Machine-learning estimates, not calculations

[ML-r²SCAN+rVV10] I-42m V3S(110) on C2/c ZrMo2O8(001) (remark: this method failed a lab check: work of separation): ideal work of separation (W_sep) = 2.3 J/m^2
[ML-r²SCAN+rVV10] Na(110)/IrGe(001): ideal work of separation (W_sep) = 1.7 J/m^2
[ML-r²SCAN+rVV10] Fm-3m Pt(111) on Fm-3m Li2O(111) (remark: this method failed a lab check: work of separation): ideal work of separation (W_sep) = 0.9 J/m^2
[ML-r²SCAN+rVV10] film of Re(0001) on SiC(110) (zinc blende type) (remark: this method failed its lab check): separation work = 4 J/m^2
[ML-r²SCAN+rVV10] CuGaS2(110)/hexagonal BN(0001): ideal work of separation (W_sep) = 0.3 J/m^2
[ML-r²SCAN+rVV10] Nb3Au(100)/Pt(100): ideal work of separation (W_sep) = 5.9 J/m^2
[ML-r²SCAN+rVV10] film of Co(0001) on GeO2(101) (rutile type) (remark: this method failed a lab check: a work of adhesion's change between two substrates): separation work = 2 J/m^2
[ML-r²SCAN+rVV10] ZrNi3(10-10)/TiO2(101) [I4_1/amd] (remark: this method failed a lab check: work of separation): ideal work of separation (W_sep) = 2 J/m^2